Q: What does ML-r2SCAN+U on a learned potential's paths give for fluorine vacancy (v_F) diffusion in AgFe₃Al₆Si₆O₂₁(BO₃)₃F (R3m) (ion charge: -1, path: the easiest)?
A: The migration energy barrier is 4.9 eV.

Task: estimate the ML-HSE06 on a learned potential's paths result for strontium interstitial migration in Sr₃Sc₂P₄ (Pnma) (ion charge: 3, path: the easiest).
Answer: migration energy barrier 0.6 eV

Task: estimate the ML-r2SCAN on a learned potential's paths result for Cu migration by the interstitial mechanism in CuGaS2 (P21/m) (charge: 1, path: the easiest).
Answer: migration energy barrier 0.1 eV

Task: estimate the ML-r2SCAN on a learned potential's paths result for sulfur vacancy (v_S) diffusion in vasilite (Pd₁₆S₇) (path: the easiest).
Answer: migration energy barrier 0.9 eV

Q: What does ML-r2SCAN on a learned potential's paths give for oxygen vacancy (v_O) diffusion in La₂Hf₂O₇ (lanthanum hafnate) (Fd-3m) (ion charge: -2, path: the easiest)?
A: The migration energy barrier is 0.8 eV.

Task: estimate the ML-r2SCAN on a learned potential's paths result for silver vacancy (v_Ag) diffusion in CaAgGa₆ (P4/mmm) (path: the easiest).
Answer: migration energy barrier 1.1 eV

Q: What does ML-r2SCAN on a learned potential's paths give for boron vacancy (v_B) diffusion in Na₃Y₃(BO₃)₄ (P-4m2) (ion charge: 2, path: the easiest)?
A: The migration energy barrier is 1.7 eV.

Task: estimate the ML-r2SCAN on a learned potential's paths result for Pd migration by the vacancy mechanism in Pd3Ag (Pm-3m) (path: the easiest).
Answer: migration energy barrier 1.0 eV

Task: estimate the ML-HSE06 on a learned potential's paths result for sodium interstitial migration in NaTa₃O₈ (C2/c) (ion charge: 1, path: the easiest).
Answer: migration energy barrier 0.7 eV

Q: What does ML-r2SCAN on a learned potential's paths give for strontium interstitial migration in SrRhAs₂ (Imm2) (path: the easiest)?
A: The migration energy barrier is 0.5 eV.

Q: What does ML-r2SCAN on a learned potential's paths give for gold vacancy (v_Au) diffusion in Fe₇Pd₃Pt₈Rh₄Au₃ (Fmm2) (path: the easiest)?
A: The migration energy barrier is 1.1 eV.

Task: estimate the ML-r2SCAN on a learned potential's paths result for O migration by the vacancy mechanism in BaSrSi2O6 (I4mm) (charge: -2, path: the easiest).
Answer: migration energy barrier 0.6 eV